Estimated by a model fitted to DFT

ML-r2SCAN+rVV10 run on tetragonal ZnF2 (101) grown on orthorhombic RuAs2 (010) finished: interfacial work of separation = 0.42 J m-2
ML-r2SCAN+rVV10 run on cubic Li2Se (111) grown on rhombohedral ZnGeO3 (0001) finished: interfacial work of separation = 1.09 J m-2
ML-r2SCAN+rVV10 run on rhombohedral CuRhO2 (10-14) grown on cubic BaSnO3 (100) finished: interfacial work of separation = 0.93 J m-2
ML-r2SCAN+rVV10 run on cubic Nb3Au (111) grown on tetragonal MgH2 (100) (remark: this method failed a lab check: work of separation) finished: interfacial work of separation = 2.06 J m-2
ML-r2SCAN+rVV10 run on cubic YIr2 (100) grown on tetragonal TiAl3 (001) finished: interfacial work of separation = 4.64 J m-2
ML-r2SCAN+rVV10 run on TiSi2 (010) (Fddd) grown on cubic Ta (110) finished: interfacial work of separation = 4.12 J m-2
ML-r2SCAN+rVV10 run on trigonal Sc2C (10-10) grown on cubic GaP (100) (remark: this method failed a lab check: work of separation) finished: interfacial work of separation = 2.95 J m-2
ML-r2SCAN+rVV10 run on hexagonal HfB2 (10-11) grown on trigonal Ti2O (0001) finished: interfacial work of separation = 4.64 J m-2
ML-r2SCAN+rVV10 run on Immm Ti3B4(001) on Fd-3m Mg2GeO4(111) (remark: this method failed a lab check: work of separation) finished: interfacial work of separation = 3.42 J m-2
ML-r2SCAN+rVV10 run on orthorhombic Ge2ON2 (100) grown on TiO2 (101) (I4_1/amd) finished: interfacial work of separation = 2.04 J m-2
ML-r2SCAN+rVV10 run on hexagonal Co (0001) grown on orthorhombic YSi (001) finished: interfacial work of separation = 2.79 J m-2
ML-r2SCAN+rVV10 run on tetragonal NbGa3 (101) grown on cubic CdSe (110) (remark: this method failed a lab check: work of separation) finished: interfacial work of separation = 1.31 J m-2